Q: What does ML-r2SCAN+rVV10 shifted to the HSE06 gap give for tetragonal LiTlMoCl₆ [I4₁/amd]?
A: The ordinary refractive index at 589 nm is 2.09.

Q: What does ML-r2SCAN+rVV10 shifted to the HSE06 gap give for rhombohedral RbLaSe₂ [R-3m]?
A: The ordinary refractive index at 589 nm is 2.40.